Surrogate-model predictions

P63/mmc Co(0001) on P63/mcm Ta5N6(0001)
functional: ML-r²SCAN+rVV10
work of separation: 2.97 J/m²